ML estimates for possibly hypothetical materials (not first-principles results):

crystal & symmetry & system & theory & remark & result \\
\hline
Bi2W3O12 & P63 & - & ML-HSE06, on the structure from r2SCAN+U & - & high-frequency dielectric constant ε∞ 4.38 \\
TiMo4Cr (100) & No. 12 & - & ML-r2SCAN & - & surface energy γ 2.96 J/m² \\
MgNi3Sn2 & No. 194 & - & ML-r2SCAN & - & ΔEf -0.17 eV/atom \\
ZrO2 & No. 29 & O-site Cl (Cl_O) & ML-HSE06 & further charges may be stable & charge-state transition level (0/−1) referenced to the VBM 5.10 eV \\
BaMnNi2SbAs2 & No. 11 & - & ML-r2SCAN & - & ΔEf -0.62 eV/atom \\
Al2O3 with a crystalline WYC2 metal gate & - & - & ML-r2SCAN & a learned potential made the glass; this method failed a lab check & effective metal work function 3.73 eV \\
alluaudite-type Na2MnFe2(PO4)3 & - & - & ML-PBEsol+U & - & static dielectric constant 13.1 \\
ZnO (11-20) (P63mc)/Cu2WS4 (001) (I-42m) heterointerface & - & - & ML-r2SCAN+rVV10 with HSE06 band edges & - & Ev(ZnO) - Ev(Cu2WS4) 0.15 eV \\
Au2BaZr & R-3m & - & ML-r2SCAN & - & modulus of rigidity 19.9 GPa \\
a-SiO2–Ta2O5–Y2O3 (61.1 mol% SiO2, 30.6 mol% Ta2O5, 8.3 mol% Y2O3) & - & - & ML-HSE06 & a learned potential made the glass & predicted Eg (with band tails) 5.03 eV \\
BaZn(HVO4)2 & No. 14 & temperature: 300 K & ML-r2SCAN & - & κ_lat without phonon-isotope scattering 1.29 W/(m·K) \\
TiSi2 (111) (Fddd) on In4Se3 (010) (Pnnm) & - & - & ML-r2SCAN+rVV10 & this method failed a lab check & work of separation per unit area 0.51 J/m² \\
BaCa2CdAu & No. 123 & - & ML-r2SCAN & - & unscreened plasma frequency 3.33 eV \\
C10H10F2P2 & No. 2 & - & ML-r2SCAN+rVV10 & - & average electron effective mass 3.1 mₑ \\
largely disordered Mg3Mo on amorphous ZrO2 & - & - & ML-r2SCAN & a learned potential made the glass; this method failed a lab check & effective metal work function 3.53 eV \\
Hf5O6S4 (105) & No. 139 & - & ML-r2SCAN & - & surface energy γ 1.04 J/m² \\